At the ML-RPBE level, the (11-1) Ca2Pt2Sb surface (space group C2/c, monoclinic) shows an E_ads(H) from RPBE of -0.37 eV.
At the ML-DFT (r2SCAN) level, CsNa3Ta4W4O24 (space group P1) shows a CBM effective mass of 1.06 m₀.
According to ML-r2SCAN and r2SCAN+rVV10, Na9Nb2GeAu3O10 (space group P-1, triclinic) has a static relative permittivity of 10.5.
According to ML-DFT (r2SCAN), Sc6MnIn2 (space group Cmm2, orthorhombic) has a plasma energy of 1.79 eV.
At the ML-DFT (r2SCAN) level, Mg9GaAg (space group Pm, monoclinic) shows a resistivity ρ at 300 K of 10.7 μΩ-cm.
According to an ML model of the study of a defect (r2SCAN, against HSE06's band edges), Sb_i in BeZnSn2As4 (space group I-42m, tetragonal) (remark: further charges may be stable) has an E_form (mid-gap Fermi level, growth conditions favoring the defect) of 3.59 eV.
According to ML-r2SCAN+rVV10, the (0001) Li4HgP2 surface (space group R-3m, rhombohedral) has a surface energy per unit area of 0.40 J m⁻².
At the ML-DFT (r2SCAN) level, the (112) surface of NbAu3 (space group I4/mmm) shows a work function of 4.85 eV.
According to ML-DFT (r2SCAN), Mg3Ga4Pd4 (space group Immm, orthorhombic) has a plasma energy of 5.35 eV.
According to ML-HSE06 + spin-orbit coupling, the InAlAs (50% In)/Al0.3125Ga0.6875As0.75Sb0.25 heterojunction grown on In0.625Al0.375As(001) (remark: this method failed a lab check) has a valence-band edge of In0.5Al0.5As above that of Al0.3125Ga0.6875As0.75Sb0.25 of -0.46 eV.
According to ML-DFT (r2SCAN), the (111) La3BiO6 surface (space group Ibca, orthorhombic) has an IP of 4.64 eV.
At the ML-r2SCAN+U level, HfMnO4 (space group P-1, triclinic) shows a predicted bandgap energy of 1.94 eV.